According to ML-LDA, Sc₆Nb₂C₇ (#141) has a bulk modulus of 180 GPa.
According to ML-r2SCAN, amorphous SiO2/HfO2 with an oxide layer of 75% Li and 25% V (remark: a learned potential made the glass; this method failed a lab check; the HfO2 is largely crystalline) has a threshold shift of -0.825 V.
At the ML-DD-RSH-CAM with spin-orbit coupling level, Mg₆Ge₂PbS₁₂ (#8) shows an estimated band gap of 2.61 eV.
According to ML-r2SCAN, AuCu on Si(110) has an interface energy of 0.67 J/m².
At the ML-r2SCAN level, the (011) surface of Mg2Mn8ZnNi2Ir2Pd (P1) shows a surface energy of 1.67 J/m2.
According to ML-r2SCAN+rVV10, NaZrScTiN₂O₁₁ (#148) has a mean electron effective mass of 3.3 m_e.
According to ML-HSE06, Mg₂GeCO₆ (#6) has an estimated band gap of 5.16 eV.
According to ML-r2SCAN+U, In₂GaCrO₆ (#146) has an estimated band gap of 2.15 eV.
At the ML-r2SCAN on a learned potential's paths level, Ga interstitial migration in Ga₅C₃N (#186) (ion charge: 3, path: the easiest) shows a migration barrier of 0.61 eV.
According to ML-r2SCAN+rVV10, I4₁/amd YPO₄(110) grown on I4/mcm Nb₅Si₃(100), fit 3 (remark: this method failed a lab check) has a work of separation of 1.37 J/m².
According to ML-r2SCAN+rVV10, I4/mcm Zr₂Si(001) grown on P6₃mc ZnO(0001)A (remark: this method failed a lab check) has a work of separation of 3.97 J/m².
According to ML-r2SCAN+rVV10, 2L-GeFeTe₃ (remark: this method failed a lab check) has a work of separation of 0.306 J/m².
According to ML-r2SCAN, the (331) surface plane of Ti₇Ga (#225) has a work function of 3.79 eV.
According to an ML model of a dielectric-dependent hybrid + spin-orbit coupling, a β-(AlₓIn₁₋ₓ)₂O₃ (x = 0.75)/β-AlInₓGa₁₋ₓO₃ (x = 0.25) heterostructure on β-Al₁.₅In₀.₂₅Ga₀.₂₅O₃(010) (remark: this method failed a lab check) has an electron barrier from the first layer into the second of -0.17 eV.
According to ML-HSE06, the (110) surface plane of K₂Co₃S₄ (#72) (from the bulk band edges) has an ionization energy of 5.31 eV.
According to ML-r2SCAN, a dilute Ru solute in Pt (Fm-3m) has a heat of solution from its element of -0.08 eV.